Within ML-r2SCAN+rVV10 with HSE06 band edges, In (101) on a K-ended KMgF3 (001) substrate is found to have a Schottky barrier height for electrons of 4.5 eV.
Within ML-r2SCAN+rVV10 with HSE06 band edges, trigonal BaMg2Bi2 (0001) on a stannite-type Ag2ZnSnS4 (001) substrate is found to have an E_v(BaMg2Bi2) - E_v(Ag2ZnSnS4) of 1.5 eV.
A neutral O vacancy in BaGeAs2O7 [P21/c] (O-rich) was studied in ML-DFT-r2SCAN, where its ΔE_f equals 2.3 eV.
Within an ML model of a learned potential, Al0.41Ti0.41Si0.18O1.795 glass is found to have a density ρ of 3.3 g cm⁻³.
a film of orthorhombic Nb2C (201) on cubic RuSe2 (100) was studied in ML-r2SCAN+rVV10 (remark: this method failed a lab check), where its work of separation equals 2.7 J/m^2.
Within ML-DD-RSH-CAM, Mg_Al in tetragonal AgAl3As2Te2 [P-4m2] (remark: further charges may be stable) is found to have an ε(0/−1) − E_v of 0.1 eV.
a film of face-centered cubic Ag (110) on cubic PbSe (111) was studied in ML-r2SCAN+rVV10 with HSE06 band edges (remark: this method failed a lab check), where its Schottky barrier height for electrons equals -0.1 eV.
H_i in cubic Cu3VS4 [P-43m] was studied in ML-DD-RSH-CAM (remark: further charges may be stable), where its ε(+1/0) − E_v equals 0.4 eV.
Within ML-r2SCAN+rVV10 with HSE06 band edges, Fm-3m Ar(110) on Pm-3m K3OI(100) is found to have an E_v(Ar) - E_v(K3OI) of -7.1 eV.
Within ML-r2SCAN, quasi-harmonic to first order, rhombohedral Y2Rh17 [R-3m] is found to have a mean linear thermal expansion coefficient at 300 K from r2SCAN of 9 10⁻⁶/K.
Within ML-DFT-r2SCAN, monoclinic Al3Cr2RhF18 [P21/c] is found to have an electron band mass of 11 mₑ.
the Mo (111)/monolayer WSSe (S side down) contact was studied in ML-r2SCAN+rVV10, where its W_ad (unrelaxed) equals 1.8 J/m^2.
orthorhombic Ni16SnSi7O32 [Cmc21] was studied in ML-r2SCAN+U and HSE06, where its ε(0) equals 8.
Cl_Se in monoclinic Cu2CdGeTe2Se2 [C2] was studied in ML-DFT-HSE06 (remark: further charges may be stable), where its ε(0/−1) − E_v equals 0.7 eV.
Pd(001) on Hf-ended HfB2(0001) (aluminium diboride structure) was studied in ML-r2SCAN+rVV10 (remark: this method failed a lab check), where its work of separation equals 5.8 J/m^2.
Within ML-DFT-r2SCAN, the (001) surface of HfV6BiW [P4/nmm] is found to have an E_surf of 0.3 J/m^2.